Within ML-HSE06 hybrid DFT, orthorhombic ZnGeSiO5 (#54) is found to have a predicted E_g of 4.97 eV.
Ta7V2Mo7Pd2Au6 (Cc) was studied in ML-r2SCAN meta-GGA, where its predicted E_g equals 0.00 eV.
Within ML-r2SCAN with HSE06 band edges, the TiAl3/GaSb(100) interface (remark: this method failed a lab check) is found to have a Φ_Bn of 0.34 eV.
Within an ML model of the study of a defect (r2SCAN, against HSE06's band edges), Ga-site Ti (TiGa) in monoclinic Ga2Ag2SeS3 (#5) (remark: further charges may be stable) is found to have an energy of formation of the defect with the Fermi energy at the gap centre, in the growth limit that favours it of 0.73 eV.
crystalline MoBeN2 on top of amorphous HfO2 was studied in ML-r2SCAN meta-GGA (remark: a learned potential made the glass; this method failed a lab check), where its effective work function of the metal on the dielectric equals 3.95 eV.
Within ML-HSE06 + SOC, an AlSb0.75As0.25/Mg0.1875Cd0.8125Se heterostructure on a (001) AlAs0.125Sb0.875 substrate (remark: this method failed a lab check) is found to have a band offset CBM(Cd0.8125Mg0.1875Se) − CBM(AlAs0.25Sb0.75) of -0.94 eV.
Within ML-r2SCAN+U, with HSE06's ε∞, triclinic WPbS5 (#2) is found to have a static dielectric constant of 17.1.
Within ML-r2SCAN meta-GGA, a tetragonal Bi2In8Mn5Sb4(100) slab (#87) is found to have a vacuum work function of 4.25 eV.
Within ML-r2SCAN meta-GGA, Sr2In3Ir9 (I4/mmm) is found to have a bulk modulus B_0 of 155 GPa.
The (100) surface of Ba2Sr3AlCu4 (Cmcm) was studied in ML-r2SCAN meta-GGA, where its surface formation energy equals 0.43 J m⁻².
cubic Al16Ir7Zr6 (#225) was studied in ML-r2SCAN meta-GGA, where its modulus of elasticity in shear equals 91 GPa.
Within ML-r2SCAN+rVV10, amorphous Hf-Mg-O-N (cation ratio Hf:Mg = 80:20, N/(N+O) = 0.09) (remark: a learned potential made the glass) is found to have an E_form of -3.42 eV per atom.
Within ML-r2SCAN+rVV10, amorphous Hf–Fe–Ga–Se (30 at.% Hf, 26 at.% Fe, 13 at.% Ga and 31 at.% Se) (remark: a learned potential made the glass) is found to have an E_form of -0.60 eV per atom.
crystalline Mo3ZrC4 on amorphous HfO2 was studied in ML-r2SCAN meta-GGA (remark: a learned potential made the glass; this method failed a lab check), where its effective work function of the metal on the dielectric equals 4.21 eV.
Within ML-HSE06 hybrid DFT, amorphous Ge–As–Se (25 at.% Ge, 17 at.% As and 58 at.% Se) (remark: a learned potential made the glass) is found to have a predicted bandgap without tail states of 2.14 eV.
Within ML-r2SCAN meta-GGA, rhombohedral Tl7CsBr2 (#166) is found to have a bulk resistivity at room temperature of 92 μΩ cm.